Surrogate-model predictions

a PdSb$_{2}$(110)/Cu$_{3}$Au(110) junction was studied in estimated r2SCAN+rVV10, where its work of separation equals 2.23 J m⁻².

Within estimated r2SCAN+rVV10, a Pb(111)/NdMg$_{2}$(111) junction is found to have a work of separation of 1.58 J m⁻².

Within estimated r2SCAN+rVV10, a Re(0001)/RbAlF$_{4}$(100) junction (remark: this method failed a lab check: work of separation) is found to have a work of separation of 0.44 J m⁻².

Within estimated r2SCAN+rVV10, a ScAl$_{3}$(111)/MgB$_{2}$(0001) junction is found to have a work of separation of 3.92 J m⁻².

Within estimated r2SCAN+rVV10, a Tb(10-11)/TmIn$_{3}$(110) junction is found to have a work of separation of 2.52 J m⁻².

Within estimated r2SCAN+rVV10, a Mo$_{3}$Ge(111)/CaIn$_{2}$P$_{2}$(0001) junction (remark: this method failed a lab check: work of separation) is found to have a work of separation of 3.06 J m⁻².

a Pd$_{4}$Se(100)/Ag(111) junction was studied in estimated r2SCAN+rVV10, where its work of separation equals 2.94 J m⁻².

Within estimated r2SCAN+rVV10, a CaAg(001)/Na(100) junction is found to have a work of separation of 0.79 J m⁻².

Within estimated r2SCAN+rVV10, a Re(10-10)/Ti$_{2}$N(110) junction is found to have a work of separation of 4.85 J m⁻².

a Li$_{2}$CN$_{2}$(101)/Ag$_{2}$O$_{3}$(010) junction was studied in estimated r2SCAN+rVV10, where its work of separation equals 1.66 J m⁻².

Pnma Ni2Si(101) on P42/mnm GeO2(100) was studied in estimated r2SCAN+rVV10 (remark: this method failed a lab check: work of separation), where its work of separation equals 1.34 J m⁻².

Au(001) deposited on aluminium diboride-type YB$_{2}$(10−11) was studied in estimated r2SCAN+rVV10 (remark: this method has passed no lab check, and failed one on pairs that react), where its work of separation equals 2.85 J m⁻².

Within estimated r2SCAN+rVV10, a Ca$_{4}$As$_{2}$O(101)/cubic GaN(110) junction is found to have a work of separation of 1.39 J m⁻².

Within estimated r2SCAN+rVV10, an Ag$_{2}$ZnSiS$_{4}$(010)/Ba$_{2}$PCl(0001) junction is found to have a work of separation of 0.5 J m⁻².

Within estimated r2SCAN+rVV10, a Hf(10-10)/RbTbS$_{2}$(10-11) junction (remark: this method failed a lab check: work of separation) is found to have a work of separation of 1.6 J m⁻².

an In(110)/Hf$_{2}$Ge(211) junction was studied in estimated r2SCAN+rVV10, where its work of separation equals 2.15 J m⁻².

Within estimated r2SCAN+rVV10, a LuPd(110)/Hf$_{5}$Ge$_{3}$(10-10) junction is found to have a work of separation of 3.03 J m⁻².

Fe(110) deposited on rhombohedral perovskite-type LaAlO$_{3}$(11−20) was studied in estimated r2SCAN+rVV10 (remark: this method failed a lab check: a work of adhesion's change between two substrates), where its work of separation equals 1.51 J m⁻².

a HoHg(111)/GaSb(100) junction was studied in estimated r2SCAN+rVV10 (remark: this method failed a lab check: work of separation), where its work of separation equals 2.39 J m⁻².

Within estimated r2SCAN+rVV10, a Pd$_{4}$Se(001)/CsPbF$_{3}$(100) junction (remark: this method failed a lab check: work of separation) is found to have a work of separation of 0.87 J m⁻².

Within estimated r2SCAN+rVV10, a Ni$_{2}$In$_{3}$(10-10)/monoclinic BiVO$_{4}$(110) junction (remark: this method failed a lab check: work of separation) is found to have a work of separation of 0.93 J m⁻².

a Ti$_{3}$Se$_{4}$(11-20)/AgInSe$_{2}$(101) junction was studied in estimated r2SCAN+rVV10 (remark: this method failed a lab check: work of separation), where its work of separation equals 0.39 J m⁻².

Within estimated r2SCAN+rVV10, an α-W(110)/AgYTe$_{2}$(100) junction (remark: this method failed a lab check: work of separation) is found to have a work of separation of 2.02 J m⁻².

a triclinic HfZrO$_{4}$(101) [baddeleyite (-101)]/Se(10-10) junction was studied in estimated r2SCAN+rVV10, where its work of separation equals 0.53 J m⁻².